Approximate values from a learned model (not simulated directly).

Task: estimate the ML-HSE06 hybrid DFT result for triclinic CdIn2SeS3 (P1).
Answer: clamped-ion dielectric permittivity ε(∞) 5.51

Q: What does ML-r2SCAN meta-GGA give for MgCd2Te3 (Amm2)?
A: The clamped-ion dielectric permittivity ε(∞) is 6.37.